Estimates, from a fitted model

# ML-estimated forbidden gap [eV]; ML-estimated ΔH_f [eV/atom]; ML-estimated mean atomic volume [Å³]; ML-estimated Debye characteristic temperature [K]; ML-estimated coefficient of thermal conductivity [W/(m K)]
Cr₂S₂Te 0.77, -0.75, 19.04, 292, 2.9
Ag₁.₉K₀.₁TiTe₃O₁₂ 2.8, -1.33, 13.48, 373, 1.5
CaBe₂Te₉As₈ 0.9, -0.29, 27.9, 199, 0.8
RbNi₂B₃O₇ 3.6, -2.19, 11.72, 458, 4.3
EuPr₁.₉Ce₀.₁S₄ 1.6, -2.41, 23.9, 269, 1.1
Li₂.₇Cs₀.₃BiO₄ 2.8, -1.72, 12.00, 354, 2.4
Ba₃Yb₁.₇Lu₀.₃O₅H₂ 1.5, -2.65, 16.38, 282, 1.6
Cs₂PdBr₅.₆I₀.₄ 1.5, -1.16, 34.3, 118, 0.50
GdYbFe₂O₆ 2.0, -2.79, 11.32, 457, 3.9
Li2ZrMoO6 3.2, -2.67, 10.66, 516, 3.1
SbOBr 3.0, -1.13, 22.5, 173, 1.5
Ga₄C₂SSe 2.4, -0.36, 16.56, 429, 10
Ga₂Bi₂Ag₂Cl₈S₃ 2.3, -0.91, 25.7, 174, 0.43
Zr0.91Cu0.09O2 3.4, -3.56, 11.55, 541, 4.8
Na₂CdSiS₄ 3.3, -1.10, 23.1, 256, 1.3
TbCoO₂.₉₄S₀.₀₆ 1.6, -2.65, 10.71, 455, 3.1
SrGa₂S₄ 4.0, -1.39, 23.6, 290, 2.1
AgC₃.₉₂Ni₀.₀₈O₃NH₈S₂ 2.9, -0.35, 11.21, 238, 1.2
Li₁.₉K₀.₁TeMoO₆ 3.8, -1.91, 13.10, 330, 1.5
K₃AgSn₃Te₈ 0.9, -0.55, 35.4, 137, 0.42
Ta₃As₃B₄O₁₈ 3.9, -2.42, 12.48, 395, 4.5
ZrC₀.₁₆N₁.₈₄ 2.4, -1.39, 11.85, 465, 5.7
Ca₄.₄Ba₀.₆S₇ 2.7, -1.96, 23.9, 327, 1.5
Y₂O₂SiN₂ 4.2, -2.70, 13.52, 490, 5.1